{"formula": "In₀.₄₃₇₅Ga₀.₅₆₂₅As/In₀.₂₅Al₀.₆₂₅Ga₀.₁₂₅As₀.₃₇₅Sb₀.₆₂₅ on a (001) In₀.₆₂₅Ga₀.₃₇₅As substrate", "xc": "ML-HSE06+SOC", "remark": "this method failed a lab check", "CBO (In₀.₂₅Al₀.₆₂₅Ga₀.₁₂₅As₀.₃₇₅Sb₀.₆₂₅ relative to In₀.₄₃₇₅Ga₀.₅₆₂₅As) [eV]": 1.02}
{"formula": "In0.125Al0.875As0.625Sb0.375/In0.3125Al0.6875As0.875P0.125 on AlAs0.375Sb0.625(001)", "xc": "ML-HSE06+SOC", "remark": "this method failed a lab check", "CBO (In₀.₃₁₂₅Al₀.₆₈₇₅As₀.₈₇₅P₀.₁₂₅ relative to In₀.₁₂₅Al₀.₈₇₅As₀.₆₂₅Sb₀.₃₇₅) [eV]": -0.16}
{"formula": "Zn0.5Mg0.5S/Si0.75Ge0.25 on GaAs(110)", "xc": "ML-HSE06+SOC", "remark": "this method failed a lab check", "CBO (Si₀.₇₅Ge₀.₂₅ relative to Zn₀.₅Mg₀.₅S) [eV]": -0.35}
{"formula": "In₀.₁₂₅Al₀.₆₈₇₅Ga₀.₁₈₇₅P/In₀.₅Al₀.₃₁₂₅Ga₀.₁₈₇₅P on a (001) In₀.₂₅Ga₀.₇₅P substrate", "xc": "ML-HSE06+SOC", "remark": "this method failed a lab check", "CBO (In₀.₅Al₀.₃₁₂₅Ga₀.₁₈₇₅P relative to In₀.₁₂₅Al₀.₆₈₇₅Ga₀.₁₈₇₅P) [eV]": 0.24}